Throughout this document, values are a machine-learned model's estimates of what the named functional would produce, not calculations or measurements. Some random noise has been added.

For the segregation energy (negative when the best interface site is more stable than a site inside the semiconductor) for one Co atom in an interstitial position at the plane of contact between a-Y₀.₆B₀.₄O₁.₅ and Si (001) (remark: an idealized interface; a learned potential made the glass), the ML-estimated r2SCAN meta-GGA value is -0.1 eV.
The table lists the ML-estimated HSE06 hybrid DFT complex binding energy (energy cost of separating the pair) for neutral defects for an In substitutional on Ga adjacent to the Ni interstitial in gallium antimonide as about 0.8 eV.
The value we adopt for the ML-estimated r2SCAN meta-GGA work of adhesion (energy per area to part the interface into relaxed surfaces, leaving the impurity where the energy is lower) of Pd (001) on HfO₂ (111) (baddeleyite structure) with N at 3/4 monolayer coverage between them (remark: not checked against measurements) is about 0.1 J m⁻².
In the ML-estimated HSE06 hybrid DFT description of interstitial W trapped by the S2V cluster in α-germanium, the trap binding energy (last interstitial only, all species neutral, positive if trapped) is 2.3 eV.
[ML-estimated r2SCAN meta-GGA] The energy of segregation (dopant at the optimal interface site minus dopant in the semiconductor) for an interstitial Fe atom at the boundary between Si (001) and a film of Ta₂C (remark: an idealized interface) is -2.88 eV.
The ML-estimated HSE06 hybrid DFT data give the binding energy (positive if they attract) (between neutral defects) for a zinc interstitial neighboring an oxygen monovacancy in monoclinic zirconium dioxide (#14) as 1.73 eV.
Result for the Co (0001)/MoSi₂ (001) (molybdenum disilicide type) junction incorporating 13.0 atoms of Cl per square nanometre (remark: not checked against measurements), ML-estimated r2SCAN meta-GGA level, work of separation (relaxed separated slabs minus the joined interface, per unit area, with the impurity on its preferred side): 2.22 J m⁻².
The table lists the ML-estimated HSE06 hybrid DFT binding energy (positive if they attract) (between neutral defects) for the Sb–Nb complex ($\mathrm{Sb_{As}}$–$\mathrm{Nb_{i}}$) in cubic gallium arsenide as 0.2 eV.
ML-estimated r2SCAN meta-GGA | VGe₂ on Si (111) with substitutional As at the interface (remark: an idealized interface) | segregation energy (final minus initial energy as the dopant leaves the semiconductor interior for the best interface site) | -1.0 eV
For the separation energy per unit area (after relaxation, impurity kept on the side that minimizes the energy) for ZnO (101̄0) (wurtzite type) coated with Sb (0001), with S at a coverage of 1.83 ML at the boundary (remark: not checked against measurements), the ML-estimated r2SCAN meta-GGA value is 0.23 J m⁻².
The table lists the ML-estimated r2SCAN meta-GGA interface segregation energy for an interstitial Hf atom at an interface site in the Ir₂Si/Si (110) stack (remark: an idealized interface) as -3.5 eV.
In the ML-estimated r2SCAN+rVV10 description of the Al₃Sc (111)/TiSi₂ (111) (C54 structure) interface after the addition of 4.5 atoms of B per square nanometre (remark: this method has passed no lab check, and failed one on pairs that react), the film-substrate work of separation (including relaxation, with the impurity remaining on the surface where it is more stable) is 2.3 J m⁻².
Based on ML-estimated r2SCAN+rVV10, the interfacial work of separation for the Tl (0001)/KBr (001) (rock salt type) boundary decorated with 7.0 atoms/nm² of C (remark: this method failed a lab check: a work of adhesion's change between two substrates) is estimated at 0.34 J m⁻².
Going by ML-estimated r2SCAN meta-GGA, the segregation energy (dopant energy at the best interface site minus that inside the semiconductor) for the a-B₀.₉Hf₀.₁O₁.₅₅/Si (001) interface with In at a site normally held by Si (remark: an idealized interface; a learned potential made the glass) should be -0.2 eV.
Modelling the Bi_O-S_O associate in rutile (titanium(IV) oxide) with ML-estimated HSE06 hybrid DFT, one finds that the E_b (neutral pair from neutral constituents, positive if bound) is 1.8 eV.
For reference, the ML-estimated r2SCAN meta-GGA interfacial segregation energy for the Ru_i defect at the junction of Hf₅Ge₃ (Mn5Si3 type) and Si (110) (remark: an idealized interface) is about -3.3 eV.
